Rough figures, taken from calculations and perturbed at random

According to approximate HSE06, the complex formed by lanthanum replacing hafnium and barium replacing hafnium in baddeleyite-type hafnia (remark: the host may rearrange around Ba_Hf–La_Hf(0); the host may rearrange around Ba_Hf(0)) has an association energy (neutral defects, isolated defects minus complex) of 0.36 eV.